Estimates, from a fitted model

compound | ML-estimated band gap [eV]
CoTbS₃O₉ | 3.76
trigonal SrB₄Ti₄O₁₅ (P3̄c1) | 3.49
Cs₀.₆K₀.₄Tl₀.₈₄Cl₃ | 2.72
Ag2HgSnS4 (Pmn21) | 1.42
AlBe₂CuO₄ | 4.05
Cd₀.₁₅Ca₀.₈₅O | 5.14
Fe₃LaO₆ | 2.06
cubic Rb₂SCl₆ (Fm3̄m) | 2.56
Cs₂TeI₂Cl₁.₉₈F₀.₀₂ | 1.92
VLiCs₂O₆ | 2.85
LaI0.59OF0.41 | 4.86
GaTe3Bi | 0.43
Rb0.0397K0.9523Lu1.096Gd0.03S2 | 3.94
ZnDy₂BaTe₅ | 1.21
P₀.₇V₀.₃BiO₄ | 2.73
K₆Ta₂.₃₆Nb₁.₆₄S₂₂ | 1.94
WMn₂SO₇ | 3.30
diyttrium triselenide (Y₂Se₃) | 2.22
YBTa₂O₈ | 4.73
BiORbS | 1.81
K4B2O5 | 5.19
Cd₀.₃₂Zn₀.₆₈S | 3.10
monoclinic LiSb₃S₅ (P2₁/c) | 1.67
Al₀.₉In₀.₁N | 4.96
Sr₀.₅Ca₀.₅B₆ | 1.22
Li4(SO4)Te | 3.51
TaEu₂NaO₆ | 3.40
Sr0.91Ca0.09S (P63mc) | 4.13
CdN₂H₆Br₂ | 4.30
Sr(AuS)2 | 2.44
Dy6Mn5Bi4Se20 | 0.89
Zn₀.₉₂Ga₀.₁P₀.₀₈S₀.₉ | 2.91